Machine-learning estimates, not calculations

surrogate HSE06 gives As on N's site next to interstitial Na in w-AlN a reaction energy gain for As_N(0) + Na_i(-1) → As_N–Na_i(-1) of 0.79 eV. ML-HSE06 gives Fe at a site normally held by Ga in the first coordination shell of one In atom in place of a host Ga atom in zinc-blende GaAs an energy gain upon Fe_Ga(-1) + In_Ga(0) → Fe_Ga–In_Ga(-1) of 0.01 eV. estimated HSE06 predicts that a complex of Mg at an Al site and an extra, interstitial Ni atom in α-Al2O3 [R-3c] has a defect-pair binding energy for Mg_Al(-1) + Ni_i(+2) → Mg_Al–Ni_i(+1) of 1.18 eV. ML-HSE06 predicts that substitutional Se on the Si sublattice next to Sn at a Ge site in SiGe, ordered as zinc blende (the real alloy is random) has an energy released by the reaction Se_Si(+2) + Sn_Ge(0) → Se_Si–Sn_Ge(+2) of 0.19 eV. ML-estimated HSE06 gives a nearest-neighbor pair of a Na_i interstitial and a K_i interstitial in HfO2 [Pca21] a binding energy evaluated at the conduction band's bottom of 0.47 eV. surrogate HSE06 gives one Be atom in place of a host Si atom directly beside Zn on the C sublattice in 4H-SiC [P63mc] a stabilization energy of the pair in Be_Si(0) + Zn_C(+1) → Be_Si–Zn_C(+1) of 3.01 eV. estimated HSE06 predicts that a pair made of vanadium in an interstitial position and substitutional gallium in diamond cubic elemental silicon [Fd-3m] has a binding energy (positive if they attract) (between neutral defects) of 1.64 eV. estimated HSE06 gives a nearest-neighbor pair of gallium on the hafnium site and a beryllium atom occupying a hafnium site in Hf0.5Zr0.5O2 in hafnia's polar orthorhombic form, with Hf and Zr in alternate (001) planes a E_B (neutral) of 1.24 eV. ML-HSE06 gives the S_C-Fe_i complex in cubic diamond (C) a binding energy (attraction positive) for S_C(0) + Fe_i(-1) → S_C–Fe_i(-1) of 2.85 eV. estimated HSE06 gives a nearest-neighbor pair of selenium at an oxygen site and lanthanum in place of one strontium atom in tetragonal SrTiO3 [I4/mcm] a binding energy for E_F pinned at the conduction band's bottom of -0.14 eV. estimated HSE06 gives the C_Zr-Ta_Zr pair in monoclinic ZrO2 a binding energy of the pair in charge state +1 of 0.43 eV. estimated HSE06 gives the Sr_Mo-Ti_Mo pair in 2H-MoS2 [P63/mmc] a pair binding energy at total charge -1 of 0.94 eV.